Formula, Functional, Remark, Young's modulus E [GPa]
amorphous Sb33Se41Fe26, ML-r2SCAN+rVV10, a learned potential made the glass, 31.9
non-crystalline K₂O/TiO₂-doped SiO₂ (8.1 mol% K₂O and 5.4 mol% TiO₂), ML-r2SCAN+rVV10, a learned potential made the glass, 50.5